# Neural-network predictions for real and hypothetical materials (not calculations)

Task: estimate the ML-r²SCAN result for Cr2WO5 (C2/c, No. 15).
Answer: G 98 GPa

Task: estimate the ML-r²SCAN+rVV10 result for Rb2NaInBr6 (Fm-3m, No. 225).
Answer: G 11 GPa

Task: estimate the ML-r²SCAN result for HfZrInC (P-3m1).
Answer: G 94 GPa

Q: What does ML-r²SCAN+rVV10 give for Rb3YNp2S6 (C2/m, No. 12)?
A: The G is 28 GPa.